Estimates for ideal, clean interfaces

Fm-3m NiSi2(111) on Pnma Ni2Si(001)
functional: ML-r2SCAN+rVV10
ideal work of separation: 2.92 J m⁻²

Pm-3m TiIr3(100) on P4/mmm PdHg(110)
functional: ML-r2SCAN+rVV10
ideal work of separation: 3.38 J m⁻²

WSe₂(0001) on CrI₃(0001)
functional: ML-r2SCAN+rVV10
ideal work of separation: 0.25 J m⁻²

CoPt(001) on La₂Sn₂O₇(100)
functional: ML-r2SCAN+rVV10
remark: this method failed a lab check: work of separation
ideal work of separation: 1.84 J m⁻²